# Values estimated by a neural network for materials that may not exist (not calculations)

formula & symmetry & case & theory & result \\
\hline
titanium monosilicide & Cmcm & (010) facet & ML-RPBE & energy of adsorption of CO (GGA-RPBE) -1.18 eV \\
Ba$_{3}$Pt$_{2}$ & P4/mbm & (110) facet & ML-RPBE & ΔE_O (RPBE) -1.27 eV \\
La8CuAu2 & C2/m & (100) surface & an ML model of the study of adsorption in HSE06+D4 (starting from r2SCAN's structures) & ΔE_H* (HSE06+D4) -1.05 eV \\
La$_{6}$Mg$_{23}$Ru & Fm$\bar{3}$m & (210) facet & ML-RPBE & ΔE_H (RPBE) -0.61 eV \\